Compound  Symmetry  Method  Hydrostatic bulk modulus [GPa]
zirconium palladium rhodium nitride Zr5PdRh3N3  C2/c  ML-r²SCAN  205
CoRe2O8·4H2O  P-1  ML-r2SCAN+U  25
sodium lithium selenide NaLiSe  P4/nmm  ML-r²SCAN  34
intermetallic Zr5Mo4Ru  Cc  ML-r²SCAN  162
praseodymium cobalt phosphide PrCo3P2  Pmmn  ML-r²SCAN  154
C22H18Rb4N4O8  P-1  ML-r2SCAN+rVV10  15
Ti4GeC2As  P-6m2  ML-r²SCAN  171
zirconium copper boride Zr2Cu6B  Fm-3m  ML-r²SCAN  156
barium magnesium tin oxide Ba2MgSnO6  Fm-3m  ML-r²SCAN  119
lanthanum gallium selenide La3GaSe6  Cmc2_1  ML-r2SCAN+rVV10  54
intermetallic Ti5In3Ni  P6_3/mcm  ML-r²SCAN  111
BaLaZn2  Amm2  ML-r²SCAN  28